Neural-network predictions for real and hypothetical materials.

When CaAl9HfO15(BO3) in P6_3/m is calculated with ML-DFT-r2SCAN, the mean atomic volume is 9.13 Å³/atom.
When VS in Cm is calculated with ML-DFT-r2SCAN, the mean atomic volume is 15.5 Å³/atom.
When K4Pr2TeSe2S4 in P2 is calculated with ML-DFT-r2SCAN, the mean atomic volume is 29.8 Å³/atom.
We ran ML-DFT-r2SCAN on TaNiC in P4_2/mmc and found that its mean atomic volume is 11.4 Å³/atom.
We ran ML-DFT-r2SCAN on CeMnSbO in P4/nmm and found that its mean atomic volume is 21.1 Å³/atom.
When TlCu7Ga8O16 in P1 is calculated with ML-DFT-r2SCAN, the mean atomic volume is 12.9 Å³/atom.
We ran ML-r²SCAN+rVV10 on Cs3AcY2Po6 in C2/m and found that its mean atomic volume is 43.7 Å³/atom.
When Sr3Pd4In2 in C2/m is calculated with ML-DFT-r2SCAN, the mean atomic volume is 25.1 Å³/atom.
When P3Au3Sn2 in Cmcm is calculated with ML-DFT-r2SCAN, the mean atomic volume is 21.4 Å³/atom.
We ran ML-DFT-r2SCAN on SrP in R-3m and found that its mean atomic volume is 29.2 Å³/atom.
We ran ML-r²SCAN+rVV10 on C9H8F3NO2 in P-1 and found that its mean atomic volume is 9.47 Å³/atom.
We ran ML-DFT-r2SCAN on TaWSe in P4/nmm and found that its mean atomic volume is 18.8 Å³/atom.